Neural-network predictions for known or invented materials (not simulated directly)

formula; symmetry; functional; result
C15H14ClNO2; P-1; ML-r²SCAN+rVV10 shifted to the HSE06 gap; Abbe number 15.8
Cs2 F5 Ti1; P222; ML-r²SCAN+U and HSE06; highest polar longitudinal frequency 597 cm-1
Co3 F8 Ni1; P1; ML-r²SCAN+U; log moment slope with log volume 0.05
Na2 P1 Rb1; Pmmn; ML-r²SCAN+rVV10 shifted to the HSE06 gap; efficiency of an ideal solar cell 0.5 μm thick by direct absorption 24.4 %
Fe1 Ge1 O6 Ti2; R3; ML-r²SCAN+U; electron mass (in the ab plane) 7.3 m_e
LaAl4SiAgMo3; Cmm2; ML-r2SCAN meta-GGA; states at Fermi level with spin-orbit coupling 0.478 per eV per atom
Ag1 Al2 Au2 Ca1; P-3m1; ML-r2SCAN meta-GGA; resistivity times mean free path along worst axis 33.4 ×10⁻¹⁶ Ω m²
La1 Na1 S1 Te1; R3m; ML-r²SCAN+rVV10; predicted least direct gap 2.45 eV
MgI2; I-42d; ML-r2SCAN meta-GGA; volume 42.4 Å³ per atom
Nb5 O15 Sn3; Cm; ML-r2SCAN meta-GGA; reflectance (450 nm) 19.1 %
Cd3 Co7 Cs3 Ni9 Sn12; P21/m; ML-r2SCAN meta-GGA; lowest plasmon 12.1 eV
Ag2 Ho12 Pb1 S9; I-4m2; ML-DFT (PBEsol); Young's modulus 120 GPa
Hf3 La2 O9; C2/m; ML-r2SCAN meta-GGA; vibrational free energy (50 K) 59.6 meV/atom
C32 Cu1 Si16 W8; Amm2; ML-r2SCAN meta-GGA; lead of parallel spins over the best other order -2 meV per magnetic atom
Ga1 La2 Pd1; P21/m; ML-r2SCAN meta-GGA; hydrostatic bulk modulus 54 GPa
Al1 Ga8 Ni6 Sr4 Zn1; P-4m2; ML-r2SCAN meta-GGA; states at the Fermi level 0.567 per eV per atom